La6 Ni1 Se2 (P-62m) by ML-r2SCAN -> mean atomic volume 28.5 Å³ per atom